ML estimates for known or invented materials.

With ML-r2SCAN+rVV10, we obtain for a dilute solid solution of gallium in monoclinic elemental bismuth (space group C2/m, monoclinic) a solution energy referenced to the solute's elemental chemical potential of 0.42 eV.
With ML-r2SCAN, we obtain for monoclinic Zr11ScC16 (space group C2/m, monoclinic) a modulus of rigidity of 140 GPa.
With ML-r2SCAN, we obtain for orthorhombic Au2Ir2SnZn5 (space group P2221, orthorhombic) an ω_p of 4.33 eV.
Calculations on a neutral vacant silver site in rhombohedral AgGe2SbTe4 (space group R-3m, rhombohedral) (under silver-rich conditions) with ML-r2SCAN+rVV10 yield an E_form of -0.13 eV.
With ML-HSE06 + SOC, we obtain for GaAs0.875P0.125/Zn0.5625Cd0.3125Mg0.125S0.3125Se0.4375Te0.25 on In0.482Al0.518As(001) (remark: this method failed a lab check) a conduction band offset of Zn0.5625Cd0.3125Mg0.125S0.3125Se0.4375Te0.25 with respect to GaAs0.875P0.125 of 0.14 eV.
Calculations on an Os3Ni gate electrode on a-ZrO2 with ML-r2SCAN (remark: a learned potential made the glass) yield an unrelaxed work of separation of 2.20 J/m².
With an ML model of the study of adsorption in HSE06 (starting from r2SCAN's structures), we obtain for the orthorhombic Zn5Rh8B4(131) surface (space group Cmmm, orthorhombic) an energy of adsorption of CO from the Heyd–Scuseria–Ernzerhof (HSE06) functional of -2.04 eV.
With ML-r2SCAN, we obtain for a pair of Zn_P and P_Zn antisite defects in rhombohedral ZnNa4P2 (space group R-3m, rhombohedral) (charge: 0) an antisite pair formation energy (nearby sites) of 2.26 eV.
Calculations on C7H6N2O2Ti (space group Pna21) with ML-r2SCAN+rVV10 yield a hole effective mass m_p* of 4.5 mₑ.
With ML-RPBE, we obtain for the (10-10) surface of Ca3InN3 (space group P63/m) a RPBE-calculated nitrogen adsorption energy ΔE_N* of 0.83 eV.
Calculations on the junction between La0.5Y0.5Al0.5In0.5O3 and K0.5Na0.5SbO3, (001) orientation, at the in-plane lattice constant of SrSn0.25Ti0.75O3 with an ML model of a dielectric-dependent hybrid + SOC (remark: this method failed a lab check) yield a conduction band offset of K0.5Na0.5SbO3 with respect to La0.5Y0.5Al0.5In0.5O3 of -4.04 eV.
Calculations on a-Ga72Ge22Te6 with ML-r2SCAN with HSE06's shift (remark: a learned potential made the glass; this method failed a lab check) yield an estimated optical band gap (Tauc) of 0.68 eV.
With ML-r2SCAN+rVV10, we obtain for cubic Tb3NaSe4 (space group Pm-3m, cubic) an ω_p of 4.86 eV.
Calculations on BaCeCuSe3 (space group P21/m) with ML-DD-r2SCANH with spin-orbit coupling yield an estimated band gap E_g of 1.67 eV.
With ML-r2SCAN+rVV10, we obtain for Fm-3m CaSe(100) on P4/nmm Ba2OTe(001) (remark: this method failed a lab check) an interface separation energy of 0.47 J/m².
Calculations on a TaSi2(10-10) (P6422)/Mg3P2(110) (Ia-3) Schottky contact with ML-r2SCAN+rVV10 with HSE06 band edges (remark: this method failed a lab check) yield a Schottky barrier height for electrons of 0.49 eV.